Properties predicted by machine learning for real and hypothetical materials (not simulated directly):

With ML-r2SCAN, we obtain for Ca2Mg8V15Au4 (R-3m, no. 166) a logarithmic volume derivative of the magnetic moment of 2.74.
Calculations on C6H4Cl2CuN2Nb (P21/m, no. 11) with ML-r²SCAN+rVV10 yield a logarithmic volume derivative of the magnetic moment of 0.12.
With ML-r2SCAN, we obtain for V6MgGe (Pm-3, no. 200) a logarithmic volume derivative of the magnetic moment of 3.67.
With ML-r2SCAN, we obtain for Ni3GaN (P3112, no. 151) a logarithmic volume derivative of the magnetic moment of 5.36.
With ML-r2SCAN, we obtain for Mn2Ir (P-3m1) a logarithmic volume derivative of the magnetic moment of 0.78.
Calculations on Y2Cu6Al (P-3m1, no. 164) with ML-r2SCAN yield a logarithmic volume derivative of the magnetic moment of 0.48.
Calculations on Co4IrPd4 (P63/mmc) with ML-r2SCAN yield a logarithmic volume derivative of the magnetic moment of 0.37.
With ML-r2SCAN, we obtain for Ti5VMn4 (P4/mmm, no. 123) a logarithmic volume derivative of the magnetic moment of 3.43.
Calculations on BaScRu2O8 (C2/m, no. 12) with ML-r2SCAN yield a logarithmic volume derivative of the magnetic moment of 0.07.
Calculations on BaSrCuO3 (P3m1, no. 156) with ML-r2SCAN yield a logarithmic volume derivative of the magnetic moment of 0.09.
With ML-r²SCAN+U, we obtain for LaFe3Cr4O12 (Im-3, no. 204) a logarithmic volume derivative of the magnetic moment of 0.20.
With ML-r²SCAN+U, we obtain for MgInMoF6 (P-31c, no. 163) a logarithmic volume derivative of the magnetic moment of -0.01.
Calculations on Sr5Fe3Br19 (C2) with ML-r²SCAN+U yield a logarithmic volume derivative of the magnetic moment of 0.03.
Calculations on Ba2CoAsO6 (I4/m, no. 87) with ML-r²SCAN+U yield a logarithmic volume derivative of the magnetic moment of 0.15.
With ML-r²SCAN+U, we obtain for ScCr(AcO3)2 (R-3) a logarithmic volume derivative of the magnetic moment of 0.15.
Calculations on Sc4FeGa3 (P4/mmm, no. 123) with ML-r2SCAN yield a logarithmic volume derivative of the magnetic moment of 1.37.